Estimates, from a fitted model

compound | ML-estimated Poisson's ratio σ
Yb5Zr3K16As12 0.28
CaGe2Li2Mg2 [R-3m, No. 166] 0.18
TmS4P [I41/amd, No. 141] 0.29
Pd0.9Au0.1 0.37
Zr0.9Zn2.1Ni2 0.31
LaHo2TaO7 0.26
SrNd2In2O7 [I4/mmm] 0.29
Sc3Al6Ni2 0.24
V2N 0.28
SiMo5P2 0.29
Ti4FeH6O6 0.28
BaGd2Al2O7 [I4/mmm, No. 139] 0.25
Dy2SrFe2O7 0.30
Mo5B2Ge 0.28
AgCdGaSe3 [F-43m, No. 216] 0.36
PtC 0.33